Crystal & Symmetry & Case & Method & Remark & Result \\
\hline
LaPdCu$_{2}$ & Pnma & Cu–Pd exchange defect, charge: 0 & ML-DFT-r2SCAN & - & defect formation energy E$_{form}$ of a closely spaced antisite pair 0.30 eV \\
Ag$_{2}$HP$_{3}$O$_{9}$ & P$\bar{1}$ & - & ML-r²SCAN+U & - & bulk elastic modulus 40.2 GPa \\
monolayer ZrSe3 on TiTe2 & - & - & ML-r²SCAN+rVV10 with HSE06 band edges & this method failed a lab check & Φ$_{Bn}$ 0.46 eV \\
2L-TaRuTe$_{4}$ & - & - & ML-r²SCAN+rVV10 & this method failed a lab check & W$_{sep}$ 0.365 J m-2 \\
CaCu6Ga6 & Immm & - & ML-DFT-r2SCAN & - & E$_{f}$ -0.22 eV/atom \\
amorphous Mo49Ge41Ta10 oxide & - & - & ML-DFT-r2SCAN & a learned potential made the glass & static k value 9.2 \\
Ag$_{2}$Te$_{3}$O$_{8}$ & P$\bar{1}$ & - & ML-DFT-r2SCAN & - & clamped-ion permittivity ε$_{∞}$ computed with the r2SCAN functional 4.83 \\
amorphous Co54Fe22Nb16Si8 & - & - & ML-DFT-r2SCAN & a learned potential made the glass & gravimetric density 8.29 g/cm³ \\
In$_{3}$SeF$_{7}$ & P3m1 & - & ML-r²SCAN+rVV10 & - & hole mass 6.0 m0 \\
1L-ZrSe$_{2}$ supported on PtTe & - & - & ML-r²SCAN+rVV10 & - & W$_{ad}$ (unrelaxed) 0.30 J m-2 \\
B$_{2}$AsP (101) & I$\bar{4}$2d & from the bulk band edges & ML-DFT-r2SCAN & - & VBM depth below vacuum 5.20 eV \\
Ag & P63/mmc & dilute Co solute & ML-DFT-r2SCAN & - & enthalpy of solution from the pure element 1.17 eV \\
YPdSbO$_{6}$ & P$\bar{3}$1c & - & ML-DFT-r2SCAN & - & estimated E$_{g}$ 2.34 eV \\
Rb$_{2}$Zr(IO$_{3}$)$_{6}$ & R$\bar{3}$ & T = 300 K & ML-DFT-r2SCAN & - & monoisotopic lattice thermal conductivity 1.05 W/mK \\
BaCuSiO$_{4}$ & Ama2 & - & ML-DFT-r2SCAN & - & electronic contribution to the dielectric constant 3.48 \\
Pt$_{2}$ZrB & Fm$\bar{3}$m & - & ML-DFT-PBEsol & - & intrinsic resistivity at 300 K 87 uOhm cm \\
orthorhombic copper diselenide (101)/rock-salt nickel oxide (100) stack & - & - & ML-r²SCAN+rVV10 with HSE06 band edges & this method failed a lab check & Φ$_{Bn}$ 3.42 eV \\
a-In$_{22}$Sn$_{10.2}$Ga$_{3.4}$Al$_{2.3}$O$_{62}$ & - & - & ML-r²SCAN+rVV10 & a learned potential made the glass & formation energy per atom -1.87 eV/atom \\
a-P$_{20.5}$Ba$_{14.2}$O$_{65.3}$ & - & - & ML-r²SCAN+rVV10 & a learned potential made the glass & Young modulus 40.0 GPa \\
eulytite (Bi$_{4}$Si$_{3}$O$_{12}$) & - & (611) slab & ML-DFT-r2SCAN & - & specific surface energy 0.89 J m-2 \\
La4PtNi2 & C2/m & - & ML-DFT-r2SCAN & - & plasma energy ħω_p 2.95 eV \\
Ni2CoSe6 & Pbca & (001) surface & ML-DFT-r2SCAN & - & E$_{vac}$ − E$_{F}$ 5.11 eV \\
a-Sc$_{15.8}$Hf$_{15.5}$Ti$_{4.7}$O$_{64}$ & - & - & ML-r²SCAN+rVV10 & a learned potential made the glass & gravimetric density 6.53 g/cm³ \\
K$_{3}$(NO$_{3}$)$_{2}$(N$_{3}$) & Cmc2$_{1}$ & - & ML-DFT-r2SCAN & - & low-frequency dielectric constant 5.52 \\
SrMg(CO$_{3}$)$_{2}$ (01$\bar{1}$2) & R$\bar{3}$ & from the bulk band edges & ML-DFT-HSE06 & - & VBM depth below vacuum 8.38 eV \\
InGa$_{2}$Si$_{2}$PS$_{6}$ & Pnma & - & ML-r²SCAN+rVV10 & without LO-TO splitting & highest phonon wavenumber at q = 0 (without LO–TO splitting) 593 1/cm \\
Y$_{8}$Hf$_{4}$Nb$_{2}$Tl$_{2}$Co$_{5}$ & P4/mmm & - & ML-DFT-r2SCAN & - & plasma energy ħω_p 2.39 eV \\
Al$_{7}$Te$_{7}$As$_{2}$S$_{3}$ & C2/m & - & ML-r²SCAN+rVV10 & - & average electron effective mass 0.80 m0 \\
1L-PtTe$_{2}$ supported on vanadium disulfide & - & - & ML-r²SCAN+rVV10 with HSE06 band edges & this method failed a lab check & Φ$_{Bn}$ 0.91 eV \\
fcc Rh & - & dilute-limit Ga incorporation & ML-DFT-r2SCAN & - & enthalpy of solution from the pure element -1.23 eV \\
TaVSiSe$_{7}$ & P2$_{1}$3 & - & ML-DFT-r2SCAN & - & shear modulus of elasticity 13.9 GPa \\
ThMoSeO$_{6}$ & Pna2$_{1}$ & - & ML-DFT-r2SCAN & without LO-TO splitting & highest phonon wavenumber at q = 0 (without LO–TO splitting) 863 1/cm \\